Estimates from a network trained on simulations for real and hypothetical materials (not first-principles results).

crystal; method; remark; n (λ = 633 nm)
amorphous Si31.4Ca11O24.7N32.8; ML-r²SCAN with HSE06's shift; "a learned potential made the glass; this method failed a lab check"; 1.847